Approximate values from a learned model for real and hypothetical materials (not calculations).

Q: What does ML-HSE06 give for a substitutional Ni impurity at the Y site in Y3Al5O12 (YAG) (Ia-3d, No. 230) (remark: further charges may be stable)?
A: The (+/0) level relative to the valence band maximum is 0.34 eV.

Q: What does ML-r2SCAN+rVV10 give for cubic BaSnO3(100)/YCo(100) (Pm-3m), fit 3 (remark: this method failed a lab check)?
A: The W_sep is 3.69 J/m2.